ML estimates (not simulated directly).

Crystal, Space group, System, Theory, Remark, (-1/0) level relative to the valence band maximum [eV]
Ag2BeGeTeSe3, Cm, N on Se's site, ML-r²SCAN+rVV10 with HSE06 band edges, further charges may be stable, 0.1